formula; space group; method; birefringence at 589 nm
LiPaClF₄; C2/m; ML-r²SCAN shifted to the HSE06 gap; 0.075
Rb₂KNaBr₄; P2₁/c; ML-r²SCAN+rVV10 shifted to the HSE06 gap; 0.0028